At the ML-r²SCAN+rVV10 level, triclinic RhAu3Sb2 in P1 shows a Debye temperature of 159 K.

At the ML-r²SCAN+U level, monoclinic Ba2Sr5V3Pb5O25 in C2/c shows a Debye temperature of 376 K.

At the ML-r²SCAN level, orthorhombic Ba4Sr2Ca15In in Fmm2 shows a Debye temperature of 169 K.

According to ML-r²SCAN, SrNbO2(PO4) in P21/c has a Debye temperature of 435 K.

At the ML-r²SCAN+rVV10 level, Cs2BPb3F11 in I4cm shows a Debye temperature of 178 K.

According to ML-r²SCAN, orthorhombic HoNiIn4 in Cmcm has a Debye temperature of 237 K.

At the ML-r²SCAN+rVV10 level, orthorhombic Ba2GeSe3 in Immm shows a Debye temperature of 219 K.

According to ML-r²SCAN, tetragonal Ca2AgZn7 in P-4m2 has a Debye temperature of 211 K.